A fitted model's guesses for possibly hypothetical materials:

Ir2Cu3 [No. 166]; ML-PBEsol; estimated energy gap 0.0 eV
TiVMoAl(110) surface [No. 216]; ML-RPBE; RPBE adsorption energy of O -2.3 eV
ScFe3(BO3)4 [No. 155]; ML-r2SCAN+U; estimated energy gap 2.6 eV
a-In0.36Ge0.32S0.32; ML-r2SCAN+rVV10 (remark: a learned potential made the glass); formation energy per atom -0.3 eV/atom
cubic ZrRu(111)/trigonal CaMg2Sb2(0001) stack; ML-r2SCAN+rVV10 (remark: this method failed a lab check); work of separation 2.6 J/m2
chalcopyrite CaGeN2(110)/monoclinic BiVO4(11-1) stack; ML-r2SCAN+rVV10 (remark: this method failed a lab check); work of separation 1.4 J/m2
Sb5Mn2Sn(110) surface [No. 20]; ML-r2SCAN; specific surface energy 0.5 J/m2
double-layer FeBr2; ML-r2SCAN+rVV10 (remark: this method failed a lab check); work of separation 0.21 J/m2